These calculated values have been blurred a little, so none is exact

When H at an interstitial site and a single La atom replacing Hf side by side in HfZrO4 (Pc) (an ordered alloy) is calculated with approximate HSE06, the pair binding energy for a Fermi level at mid-gap is 0.1 eV. When N at an O site paired with a missing O atom in hexagonal La2O3 is calculated with approximate HSE06 (remark: a level of N_O–v_O may be missing), the binding energy (positive if they attract) (N_O(-1) + v_O(+2) → N_O–v_O(+1)) is 0.05 eV.